Cs2TeCl6 (cesium hexachlorotellurate(IV)) (space group Fm-3m) | ML-r2SCAN+rVV10 | average electron effective mass 0.7 m_e
Zn5Nb2Sr5B5P3N20 (space group P1) | ML-DD-RSH-CAM with spin-orbit coupling | estimated energy gap 3.7 eV
strontium scandium sulfide SrSc2S4 (space group Pnma) | ML-DD-r2SCANH with spin-orbit coupling | estimated energy gap 2.8 eV
Fe-V-Ni compound FeVNi3 (space group Pm-3m), neutral vacancy on the Ni sublattice (v_Ni), Ni-rich | ML-r²SCAN | ΔEf 1.7 eV
Mg (elemental magnesium) (space group I4/mmm), dilute solid solution of ruthenium | ML-r²SCAN | enthalpy of dissolution of the solute from its elemental form 0.2 eV
SiSn2Ge7Sb14Se32 (space group R3m), (11-20) surface | ML-r²SCAN | IP 5.0 eV
CdGeN2 (cadmium germanium nitride) (space group Pna21) | ML-HSE | clamped-ion dielectric permittivity ε(∞) 5.5
Ca2TaBiGe2O10 (space group P-1) | ML-r²SCAN | estimated energy gap 3.8 eV
Rb2Se3 (space group Cc), (20-1) surface | ML-RPBE | DFT-RPBE CO adsorption energy -0.1 eV
amorphous Si56La44 oxynitride with 27% N | ML-r²SCAN (remark: a learned potential made the glass) | E_form -2.8 eV/atom
Au (111) on a SnO2 (101) substrate | ML-r2SCAN+rVV10 with HSE06 band edges | barrier height ΦBn 0.1 eV
GdOHS (space group P21/m) | ML-r²SCAN | average electron effective mass 2.7 m_e
Ac-Pt compound AcPt2 (space group Imma) | ML-GGA-PBEsol | shear modulus μ 40 GPa
Sc2C (space group R-3m) | ML-r2SCAN+rVV10 | average linear thermal expansivity at T = 300 K 7 ppm/K
Ca6GeO8 (space group Fm-3m) | an ML model of an optimally tuned hybrid with spin-orbit coupling | estimated energy gap 5.6 eV
cesium tantalum oxide CsTa3O8 (space group P21/m), (001) surface | ML-r2SCAN+rVV10 | IP 5.8 eV
La0.5Bi0.5Sc0.25Lu0.75O3/KNbO3 heterojunction on Ba0.5Pb0.5SnO3(001) | an ML model of a dielectric-dependent hybrid+SOC (remark: this method failed a lab check) | electron barrier from La0.5Bi0.5Sc0.25Lu0.75O3 into KNbO3 -1.8 eV
Mg-Ti-Ni-Ir compound MgTiNiIr (space group F-43m) | ML-GGA-PBEsol | resistivity ρ at 300 K 24 micro-ohm cm
(112) Ge5Te2S8 surface (space group P-4) | ML-r²SCAN | IP 5.7 eV
Si/In0.0625Ga0.9375As heterojunction on Si0.15625Ge0.84375(001) | ML-HSE06+SOC (remark: this method failed a lab check) | electron barrier from Si into In0.0625Ga0.9375As 0.6 eV
melt-quenched amorphous Ge19Si8Sb5Se11S57 | ML-r2SCAN+D3 (remark: a learned potential made the glass) | E_form -0.3 eV/atom
(001) CGeO4 surface (space group I41/a) | ML-r²SCAN | IP 8.4 eV
CsSr2SnS4Cl (space group I4/mcm) | ML-HSE | estimated energy gap 3.5 eV
Al0.125Ga0.875As0.5625Sb0.4375/Al0.9375Ga0.0625As heterojunction on GaAs(110) | ML-HSE06+SOC (remark: this method failed a lab check) | electron barrier from Al0.125Ga0.875As0.5625Sb0.4375 into Al0.9375Ga0.0625As 0.0 eV
Al11O15N (space group P4/mcc) | ML-r²SCAN | average electron effective mass 0.4 m_e
Pd-Pt-Be compound PdPtBe4 (space group P4/mmm), (101) surface | ML-r²SCAN | γ_surf 1.9 J/m²
SrB2Se4 (space group R-3) | ML-r²SCAN | clamped-ion dielectric permittivity ε(∞) 4.8
melt-quenched amorphous Ge15Si5Sb3Se10S67 | ML-r2SCAN+D3 (remark: a learned potential made the glass) | E_form -0.2 eV/atom
Sr5V3O12F (space group P63/m), interstitial H | ML-HSE (remark: further charges may be stable) | E(0/-1) - E_VBM 4.8 eV
WOs3Ni8Ti4Br2 (space group F-43m) | ML-r²SCAN | shear modulus μ 47 GPa
In0.6875Ga0.3125P/In0.4375Ga0.5625As heterojunction on InAs(001) | ML-HSE06+SOC (remark: this method failed a lab check) | electron barrier from In0.6875Ga0.3125P into In0.4375Ga0.5625As -0.4 eV
ReTl2I2Cl4 (space group C2/m) | ML-r2SCAN+rVV10 | average electron effective mass 2.4 m_e